Surrogate-model predictions

When an AlN (0001)B (P6₃mc)/6H SiC (0001)B junction is calculated with surrogate r²SCAN+rVV10, the work of separation W_sep is 4.1 J m⁻². When a LiPb (011̄2) (R3̄m)/SrO (100) (Fm3̄m) junction is calculated with surrogate r²SCAN+rVV10 (remark: this method failed a lab check: work of separation), the work of separation W_sep is 0.7 J m⁻². When a Cu₂O (110) (Pn3̄m)/CoAl₂O₄ (110) (Fd3̄m) junction is calculated with surrogate r²SCAN+rVV10, the work of separation W_sep is 1.7 J m⁻². We ran surrogate r²SCAN+rVV10 on the Pb (001)/SrF₂ (110) interface (remark: this method failed a lab check: a work of adhesion's change between two substrates) and found that its work of separation W_sep is 0.3 J m⁻². We ran surrogate r²SCAN+rVV10 on a Mo (100) (Im3̄m)/NiB (010) (Cmcm) junction and found that its work of separation W_sep is 3.8 J m⁻². We ran surrogate r²SCAN+rVV10 on I4/mmm NbPd3(112) on F-43m BP(111)B (remark: this method failed a lab check: work of separation) and found that its work of separation W_sep is 2.5 J m⁻². When a TiAl (110) (P4/mmm)/NaN₃ (011̄2) (R3̄m) junction is calculated with surrogate r²SCAN+rVV10 (remark: this method failed a lab check: work of separation), the work of separation W_sep is 0.7 J m⁻². We ran surrogate r²SCAN+rVV10 on a BaAg₅ (101̄0) (P6/mmm)/NaNO₃ (112̄0) (R3̄c) junction (remark: this method failed a lab check: work of separation) and found that its work of separation W_sep is 0.9 J m⁻². We ran surrogate r²SCAN+rVV10 on a La (100) (Fm3̄m)/GeO₂ (011̄1) (P3₁21) junction (remark: this method failed a lab check: work of separation) and found that its work of separation W_sep is 3.9 J m⁻². When Fm-3m LiH(100) on P42/nmc ZrO2(001) is calculated with surrogate r²SCAN+rVV10, the work of separation W_sep is 0.7 J m⁻². We ran surrogate r²SCAN+rVV10 on Sn(100) on YVO4(110) (zircon structure) (remark: this method failed a lab check: a work of adhesion's change between two substrates) and found that its work of separation W_sep is 0.4 J m⁻². We ran surrogate r²SCAN+rVV10 on Pm-3n V3Ge(100) on Pm-3n V3Sn(100) and found that its work of separation W_sep is 5 J m⁻². We ran surrogate r²SCAN+rVV10 on Pm-3m TiTc(111) on P-3m1 BaMg2Bi2(0001) (remark: this method failed a lab check: work of separation) and found that its work of separation W_sep is 2.4 J m⁻². When the Pt (111)/NbN (110) interface is calculated with surrogate r²SCAN+rVV10 (remark: this method has passed no lab check, and failed one on pairs that react), the work of separation W_sep is 4.3 J m⁻². When a LaMg₃ (110) (Fm3̄m)/SrO (100) (Fm3̄m) junction is calculated with surrogate r²SCAN+rVV10 (remark: this method failed a lab check: work of separation), the work of separation W_sep is 0.8 J m⁻². We ran surrogate r²SCAN+rVV10 on I-4 Zr3Te(110) on Fm-3m TbAs(100) and found that its work of separation W_sep is 2.5 J m⁻². We ran surrogate r²SCAN+rVV10 on a SrHg (100) (Pm3̄m)/LaSF (001) (P4/nmm) junction (remark: this method failed a lab check: work of separation) and found that its work of separation W_sep is 1.1 J m⁻². We ran surrogate r²SCAN+rVV10 on a NiMnSb (100) (F4̄3m)/SiC (100) (F4̄3m) junction (remark: this method failed a lab check: work of separation) and found that its work of separation W_sep is 4.7 J m⁻². We ran surrogate r²SCAN+rVV10 on the Ag (001)/LaGaO₃ (100) interface (remark: this method failed a lab check: a work of adhesion's change between two substrates) and found that its work of separation W_sep is 0.9 J m⁻². When the Al (001)/SrMoO₃ (110) interface is calculated with surrogate r²SCAN+rVV10 (remark: this method has passed no lab check, and failed one on pairs that react), the work of separation W_sep is 2 J m⁻². We ran surrogate r²SCAN+rVV10 on a NbAs (001) (I4₁md)/Sm₂O₂S (0001) (P3̄m1) junction (remark: this method failed a lab check: work of separation) and found that its work of separation W_sep is 2.5 J m⁻². We ran surrogate r²SCAN+rVV10 on an YCuS₂ (001) (Pnma)/Dy₂O₂Te (101) (I4/mmm) junction and found that its work of separation W_sep is 0.8 J m⁻². When Pm-3m NiAl(110) on I4/mmm Sr2ZnN2(001) is calculated with surrogate r²SCAN+rVV10 (remark: this method failed a lab check: work of separation), the work of separation W_sep is 1 J m⁻². We ran surrogate r²SCAN+rVV10 on a MoP (101̄1) (P6̄m2)/Pa (110) (I4/mmm) junction and found that its work of separation W_sep is 4.1 J m⁻². When an Ag₂ZnSnS₄ (001) (I4̄2m)/MoS₂ (0001) (P6₃/mmc) junction is calculated with surrogate r²SCAN+rVV10, the work of separation W_sep is 0.4 J m⁻². We ran surrogate r²SCAN+rVV10 on a Ti₅Si₄ (101) (P4₁2₁2)/SiO₂ (001) (I4̄2d) junction (remark: this method failed a lab check: work of separation) and found that its work of separation W_sep is 2.4 J m⁻². We ran surrogate r²SCAN+rVV10 on P-6m2 WN(10-12) on P4/nmm SrHCl(001) (remark: this method failed a lab check: work of separation) and found that its work of separation W_sep is 0.6 J m⁻². When Fm-3m Al(110) on Pm-3m YAg(100) is calculated with surrogate r²SCAN+rVV10, the work of separation W_sep is 2.5 J m⁻². When a Ni₃B (011) (Pnma)/Mo₂GaC (0001) (P6₃/mmc) junction is calculated with surrogate r²SCAN+rVV10, the work of separation W_sep is 5.1 J m⁻². We ran surrogate r²SCAN+rVV10 on a Be (0001) (P6₃/mmc)/PbS (110) (Fm3̄m) junction (remark: this method failed a lab check: work of separation) and found that its work of separation W_sep is 0.8 J m⁻². We ran surrogate r²SCAN+rVV10 on a BaAl₂O₄ (0001) (P6₃22)/FeAs₂ (010) (Pnnm) junction and found that its work of separation W_sep is 0.8 J m⁻². We ran surrogate r²SCAN+rVV10 on a TiSe₂ (0001) (P3̄m1)/Co₂Si (001) (Pnma) junction and found that its work of separation W_sep is 1.2 J m⁻².